Machine-learning estimates for known or invented materials:

Task: estimate the ML-r2SCAN+rVV10 result for the neutral O vacancy in monoclinic Rb2GdYO4 [P2/m] (O-rich growth conditions).
Answer: formation enthalpy 6.97 eV

Task: estimate the ML-r²SCAN result for amorphous Ti85Mo9Al6 oxynitride with 64% N (remark: a learned potential made the glass).
Answer: zero-frequency dielectric constant 33.9

Task: estimate the ML-r²SCAN result for langasite-type La3Ga5GeO14.
Answer: rigidity modulus 46.2 GPa

Task: estimate the ML-r²SCAN result for Ba2Mg3GaIn4 [P-4m2].
Answer: plasma energy ħω_p 4.20 eV

Q: What does ML-HSE give for a Sb substitutional on Y in orthorhombic Y2O2Te [Fddd] (remark: further charges may be stable)?
A: The transition level ε(+1/0) measured from the VBM is 0.52 eV.

Task: estimate the ML-r²SCAN result for tetragonal Cd2NbSbO7 [P4122] (remark: without LO-TO splitting).
Answer: highest optical phonon frequency at Γ 851 1/cm

Q: What does ML-r²SCAN give for orthorhombic Zr24Fe3RuPt8 [Amm2]?
A: The rigidity modulus is 38.8 GPa.

Task: estimate the ML-r2SCAN with HSE06's shift result for a-Si–Zn–P–O (22.5 at.% Si, 7.7 at.% Zn, 4.9 at.% P and 64.9 at.% O) (remark: a learned potential made the glass; this method failed a lab check).
Answer: predicted optical band gap (Tauc) 5.37 eV

Q: What does ML-r2SCAN+rVV10 give for orthorhombic AgIn5Se8 [Pmma]?
A: The formation energy is -0.62 eV atom⁻¹.

Q: What does ML-HSE06 with spin–orbit coupling give for the interface of In0.8125Ga0.1875As with In0.8125Al0.1875P, (001) orientation, at the in-plane lattice constant of InP (remark: this method failed a lab check)?
A: The CBO (In0.8125Al0.1875P − In0.8125Ga0.1875As) is 0.69 eV.

Q: What does ML-HSE give for a F substitutional on O in CNAS (Ca3Al3NbSi2O14) (remark: further charges may be stable)?
A: The transition level ε(0/−1) measured from the VBM is 5.03 eV.

Task: estimate the ML-HSEsol result for orthorhombic Ba3Al2Sb4 [Pnma].
Answer: predicted energy gap 1.09 eV